formula  space group  method  remark  result
ScZr2Al2  P4/mbm  ML-r²SCAN  -  modulus of rigidity (G) 66 GPa
Pb(111)/WSi2N4 monolayer contact  -  ML-r2SCAN+rVV10 with HSE06 band edges  this method failed a lab check  Schottky barrier height for electrons 0.64 eV